Neural-network predictions for real and hypothetical materials.

ML-HSE06 with spin–orbit coupling run on Zn0.375Cd0.625S0.0625Se0.9375/AlAs0.5Sb0.5 on InP(001) (remark: this method failed a lab check) finished: E_v(Zn0.375Cd0.625S0.0625Se0.9375) - E_v(AlAs0.5Sb0.5) = -1.0 eV